Machine-learning estimates, not calculations

1. BN [F-43m], F on N's site next to a vacancy of B: surrogate hybrid DFT (HSE06) E_b ((F_N-Vac_B)^{×} from F_N^{••} + Vac_B′′, isolated defects minus complex) 5.17 eV
2. monoclinic ZrO2 [P21/c], Cd on Zr's site next to Si on Zr's site: ML-predicted hybrid DFT (HSE06) (remark: shallow levels aren't counted) (2−/1−) level relative to the valence band maximum 1.34 eV
3. silicon, complex formed by a substitutional O atom and interstitial O: ML-hybrid DFT (HSE06) (remark: shallow levels aren't counted) (1+/2+) level relative to the valence band maximum 0.16 eV
4. CuAu-type In0.5Ga0.5As, complex formed by Be on the Ga site and Nb on the In site, ordered alloy: ML-hybrid DFT (HSE06) E_b ((Be_Ga-Nb_In)^{•} from Be_Ga′ + Nb_In^{••}, isolated defects minus complex) 0.48 eV
5. aluminum nitride, Sb_i migration, 3+ charge state: surrogate hybrid DFT (HSE06) migration barrier 2.18 eV
6. sapphire (aluminium oxide), complex formed by Ag on the Al site and interstitial Na: ML-hybrid DFT (HSE06) E_b ((Ag_Al-Na_i)^{×} from Ag_Al′ + Na_i^{•}, isolated defects minus complex) 0.88 eV
7. monoclinic hafnium dioxide, complex formed by Mo on the Hf site and an O vacancy defect: surrogate hybrid DFT (HSE06) E_b ((Mo_Hf-Vac_O)^{×} from Mo_Hf^{×} + Vac_O^{×}, isolated defects minus complex) 0.9 eV
8. IGZO [P2/m, #10], complex formed by Y on the Zn site and Zr on the Ga site, ordered alloy: ML-predicted hybrid DFT (HSE06) E_b (neutral pair from neutral constituents, isolated defects minus complex) -0.15 eV
9. 4H-silicon carbide [P63mc, #186], complex formed by As on the Si site and Cl on the Si site: ML-estimated hybrid DFT (HSE06) E_b (neutral pair from neutral constituents, isolated defects minus complex) 1.43 eV
10. zinc(II) oxide, complex formed by C on the Zn site and interstitial Be: estimated hybrid DFT (HSE06) E_b ((C_Zn-Be_i)^{•} from C_Zn^{×} + Be_i^{••} + e⁻, isolated defects minus complex) 2 eV
11. zircon-type ZrSiO4, Ga_i migration, 1+ charge state: ML-DFT (r2SCAN) migration barrier 0.23 eV
12. zinc(II) selenide, complex formed by C on the Se site and C on the Se site: ML-estimated hybrid DFT (HSE06) E_b (neutral pair from neutral constituents, isolated defects minus complex) 1.7 eV
13. beta-gallia [C2/m, #12], complex formed by Fe on the Ga site and Re on the Ga site: surrogate hybrid DFT (HSE06) E_b (neutral pair from neutral constituents, isolated defects minus complex) 0.37 eV
14. indium(III) phosphide, complex formed by As on the In site and a P vacancy defect: surrogate hybrid DFT (HSE06) E_b ((As_In-Vac_P)^{••} from As_In^{•} + Vac_P^{•}, isolated defects minus complex) 0.69 eV
15. α-quartz silicon dioxide, complex formed by F on the O site and an O interstitial: ML-estimated hybrid DFT (HSE06) E_b (neutral pair from neutral constituents, isolated defects minus complex) 4.67 eV
16. aluminum arsenide, complex formed by an Al vacancy defect and interstitial F: estimated hybrid DFT (HSE06) E_b (E_F at the VBM, isolated defects minus complex) 1.26 eV
17. bixbyite indium sesquioxide [Ia-3, #206], complex formed by N on the O site and interstitial Be: ML-estimated hybrid DFT (HSE06) (remark: shallow levels aren't counted) (3+/4+) level's depth below the conduction band minimum 1.85 eV
18. ordered Hf0.5Zr0.5O2 [Pc, #7], complex formed by S on the O site and an O interstitial, ordered alloy: ML-hybrid DFT (HSE06) E_b ((S_O-O_i)^{••••••} from S_O^{••••••} + O_i^{×}, isolated defects minus complex) 2.77 eV
19. germanium, complex formed by a substitutional P atom and a substitutional Zr atom: ML-hybrid DFT (HSE06) E_b (E_F at midgap, isolated defects minus complex) 0.36 eV
20. diamond-cubic carbon, Be_i migration, 2+ charge state: ML-predicted hybrid DFT (HSE06) migration barrier 1.29 eV
21. CaF2 [Fm-3m], Ta on Ca's site next to interstitial C: ML-predicted hybrid DFT (HSE06) (remark: shallow levels aren't counted) (3−/2−) level relative to the valence band maximum 9.29 eV
22. magnesia, complex formed by interstitial Co and interstitial Co: surrogate hybrid DFT (HSE06) (remark: shallow levels aren't counted) (0/1+) level's depth below the conduction band minimum 1.3 eV
23. gallium(III) arsenide, complex formed by S on the As site and interstitial Li: surrogate hybrid DFT (HSE06) E_b (E_F at the CBM, isolated defects minus complex) -0.03 eV
24. beta-silicon nitride, complex formed by Na on the Si site and interstitial H: ML-hybrid DFT (HSE06) E_b ((Na_Si-H_i)^{•} from Na_Si^{×} + H_i^{•}, isolated defects minus complex) 1.37 eV